Estimates, from a fitted model

For each compound: ML-estimated formation enthalpy [eV per atom]; ML-estimated atomic volume [Å³]; ML-estimated bulk modulus B [gigapascals]; ML-estimated Debye temperature [K]
NaClO2F2 -1.0 14.66 18.0 257
SmRh4 -0.37 16.96 172 291
Nb3Ga4Bi3O18 -2.2 12.67 121 391
Pm-3m LuPt -1.2 19.72 136 213
NbRe2 -0.11 15.90 319 306
Cd0.74Pt0.26O -1.1 12.87 153 293
ZnTe6Se13 -0.07 28.2 25.2 169
Na2B3VO8 -2.5 11.30 46.4 474